Rough figures, taken from calculations and perturbed at random

θ-Al2O3, vacancy on the O site by approximate HSE06 -> ε(0/-1) − E_V 6.08 eV
zinc-blende AlAs, interstitial H next to interstitial H by approximate HSE06 (remark: at or just beyond a band edge in HSE06) -> transition level for 0/-2 relative to the VBM 2.37 eV
monoclinic ZrO2, Mg on the Zr sublattice and the N-on-O substitution on neighbouring sites by approximate HSE06 -> +2/+1 ionization level above the VBM 1.9 eV
wurtzite BeO, missing O atom by approximate HSE06 -> +2/+1 charge-state transition energy above the VBM 4.33 eV